Output of a DFT surrogate for known or invented materials (not first-principles results):

## WC-type ZrTe(10-10)/orthorhombic Ti3B4(001)
ML-r2SCAN+rVV10 results
remark: this method failed a lab check
work of separation: 1.67 J/m²

## Cm ScAl3N4(010) [wurtzite (11-20)] on Pnma TlB4(100)
ML-r2SCAN+rVV10 results
remark: this method failed a lab check
work of separation: 1.02 J/m²

## hexagonal La(0001)/monoclinic HfS3(001)
ML-r2SCAN+rVV10 results
remark: this method failed a lab check
work of separation: 2.75 J/m²

## orthorhombic CaBr2(010)/cubic BaTe(100)
ML-r2SCAN+rVV10 results
remark: this method failed a lab check
work of separation: 0.37 J/m²

## tetragonal Sr4P2O(001)/tetragonal Hf2Ge(112), lattice match 2
ML-r2SCAN+rVV10 results
remark: this method failed a lab check
work of separation: 1.66 J/m²

## rhombohedral RbYS2(10-11)/hexagonal MoSe2(0001)
ML-r2SCAN+rVV10 results
remark: this method failed a lab check
work of separation: 0.20 J/m²

## monoclinic Pt3Si(10-1)/hexagonal PtSn(10-10)
ML-r2SCAN+rVV10 results
remark: this method failed a lab check
work of separation: 2.36 J/m²

## cubic SrF2(111)/monoclinic XeF4(10-2)
ML-r2SCAN+rVV10 results
remark: this method failed a lab check
work of separation: 0.24 J/m²